Machine-learning estimates for real and hypothetical materials (not simulated directly)

compound; symmetry; case; method; remark; result
Ba2Rh2Sn; Immm; -; ML-r2SCAN+rVV10; -; bulk modulus 60 GPa
amorphous SiO2/HfO2 stack with an oxide layer whose cations are 75% titanium and 25% rubidium; -; -; ML-r2SCAN meta-GGA; "a learned potential made the glass; this method failed a lab check; the HfO2 is largely crystalline"; ΔV_T -0.69 V
monoclinic TaOI2Cl(20-1) surface; C2/m; -; ML-r2SCAN+rVV10; -; surface energy γ 0.1 J/m2
monoclinic Ba3YMg2In3; C2/m; -; ML-r2SCAN meta-GGA; -; bulk modulus 27 GPa
orthorhombic CsVO2Cl2; Pnma; -; ML-r2SCAN+rVV10; -; electron band mass 8 m₀
PdSn4 on SiGe(001); -; -; ML-r2SCAN with HSE06 band edges; this method failed a lab check; n-SBH 0.8 eV
film of Mo5Ge3(101) on Ba4Ta2O9(0001); -; -; ML-r2SCAN+rVV10 with HSE06 band edges; this method failed a lab check; n-SBH 2.1 eV
crystalline NbZrC2/a-HfO2; -; -; ML-r2SCAN meta-GGA; "a learned potential made the glass; this method failed a lab check"; EWF 4.0 eV
CaNb2O6; Pbcn; -; ML-r2SCAN meta-GGA; -; average linear thermal expansion coefficient at 300 K 8 10⁻⁶/K
hexagonal La3Mg7Ru; P63/mmc; Mg–La antisite pair, charge: 0; ML-r2SCAN meta-GGA; -; formation energy of a close antisite pair 0.8 eV
orthorhombic SrZn2In2Pd2O10; Cmcm; -; ML-PBE0; -; heat of formation -1.4 eV/atom
Pnma IrGe(001) on Fdd2 Sr3P4(010); -; -; ML-r2SCAN+rVV10 with HSE06 band edges; this method failed a lab check; n-SBH 0.6 eV